Rough figures, taken from calculations and perturbed at random.

This section concerns F_i at the Si0.75Ge0.25/Si(001) heterointerface (1.69×10¹⁴ per cm²) (remark: the alloy is an ordered stand-in), whose solute segregation energy ΔE_seg referenced to a bulk-like site in Si in approximate r2SCAN meta-GGA is 0.00 eV.
Here the pair binding energy for (W_Mo–H_i) (q = +1) from W_Mo (q = 0) + H_i (q = +1) (energy cost of separating the pair) for W on Mo's site next to interstitial H in 2H-MoS2 (P63/mmc) is given by approximate HSE06 hybrid DFT as about -0.57 eV.
With exchange and correlation described by approximate HSE06 hybrid DFT, the pair binding energy for EF at the VBM (energy cost of separating the pair) for nitrogen replacing oxygen neighboring nitrogen replacing oxygen in monoclinic ZnGaInO4 (No. 10, an ordered alloy) (remark: N_O–N_O(+4) can rearrange into a lower defect; N_O–N_O(+4) may not be converged; N_O(+5) may not be converged) is about -1.2 eV.
In the approximate r2SCAN meta-GGA description of vacancy-mediated gold diffusion on the rhodium sublattice in Rh, the migration barrier in all three dimensions is 1.87 eV.
Note that the approximate HSE06 hybrid DFT (0/−2) CTL above the VBM for boron replacing aluminum neighboring boron replacing aluminum in AlN (remark: some electrons of B_Al–B_Al(-2) may be the host's own) is 4.9 eV.
The table lists the approximate HSE06 hybrid DFT metastable (+5/+4) CTL above the VBM for sulfur replacing oxygen neighboring lanthanum replacing hafnium in m-HfO2 (remark: La_Hf–S_O(+5) may not be converged; the host may rearrange around La_Hf–S_O(+5); a level of La_Hf–S_O may be missing) as about 2.00 eV.
For reference, the approximate r2SCAN meta-GGA lowest energy found relative to the nearest-neighbour configuration for defects 3.08 Å apart in charge state 0 for titanium replacing aluminum neighboring carbon replacing nitrogen in AlN is 0.30 eV.
In the approximate HSE06 hybrid DFT description of C on O's site next to a vacancy of O in alpha-Al2O3 (R-3c), the pair binding energy for (C_O–v_O) (q = +2) from C_O (q = 0) + v_O (q = +2) (energy cost of separating the pair) is about 0.67 eV.
For the ΔE_seg per defect for the Cu Σ17(410) GB with a loose-site vacancy, the approximate r2SCAN meta-GGA value is about 0.10 eV.
Note on titanium replacing silicon neighboring chlorine replacing carbon in 4H-SiC (No. 186): lowest energy found relative to the nearest-neighbour configuration for defects 4.4 Å apart in charge state +3 with approximate r2SCAN meta-GGA is 1.37 eV.
Q: What is the approximate HSE06 hybrid DFT metastable (−1/−2) CTL below the CBM for calcium replacing gallium neighboring carbon replacing oxygen in beta-Ga2O3? A: 0.78 eV.
